README: all listed values are machine-learned estimates of what the stated method would give and should not be cited as calculations or measurements. Some random noise has been added.

With exchange and correlation described by ML-predicted HSE06, the binding energy (neutral defects, positive = bound) for a complex of a substitutional nickel impurity at the silicon site and a substitutional yttrium impurity at the germanium site (Ni_Si–Y_Ge) in zinc-blende SiGe (chemically ordered alloy) is about 2.34 eV.
The table lists the ML-predicted HSE06 binding energy (positive if they attract) (between neutral defects) for interstitial Au next to interstitial C in zinc-blende SiGe (F-43m, an ordered alloy) as about 1.5 eV.
The entry for Au on Si's site next to Sc on Si's site in diamond cubic Si (Fd-3m) records the ML-predicted HSE06 complex binding energy (energy released on pairing) for neutral defects as 1.57 eV.
What does ML-predicted HSE06 give for the Eb (neutral pair from neutral constituents, isolated defects minus complex) of the sulfur-zirconium pair (S_i–Zr_i) in Ge? about 1.0 eV.
Checked the ML-predicted HSE06 Eb (neutral pair from neutral constituents, positive = bound) for the Taᵢ-Re(Si) complex in zinc-blende SiGe (ordered alloy) and got 2.30 eV.
The table lists the ML-predicted HSE06 E_bind (neutral pair from neutral constituents, positive if bound) for the (Fe_i + Pd_Si) complex in diamond cubic elemental silicon (No. 227) as 1.93 eV.
[ML-predicted HSE06] The interstitial trapping energy (energy before capture minus energy after, neutral charge states throughout) for a dopant-vacancy complex of composition Se4V in silicon (Si) with the W interstitial attached is 0.71 eV.
The predicted interstitial trapping energy (energy before capture minus energy after, neutral charge states throughout) for one F atom in an interstitial position attached to a vacancy with two Se on neighbouring lattice sites in diamond-cubic Ge (Fd-3m), using ML-predicted HSE06, is about 1.9 eV.
Here the binding energy (positive if they attract) (between neutral defects) for the complex formed by a substitutional sulfur dopant and a substitutional silver dopant in diamond cubic Si is given by ML-predicted HSE06 as 2.46 eV.
The complex binding energy (neutral pair from neutral constituents, positive means attraction) for As on Ge's site next to Mg on Si's site in zinc-blende SiGe (F-43m, an ordered alloy), according to ML-predicted HSE06, is 1.99 eV.
ML-predicted HSE06 | C at an interstitial site attached to a vacancy whose nearest neighbours include two In in diamond-cubic Ge | incremental binding energy (separate cluster and interstitial minus the combined complex, all neutral) | 4.4 eV
Checked the ML-predicted HSE06 complex binding energy for neutral defects (energy cost of separating the pair) for O on Si's site next to interstitial Ru in zinc-blende SiGe (F-43m, an ordered alloy) and got about 2.2 eV.
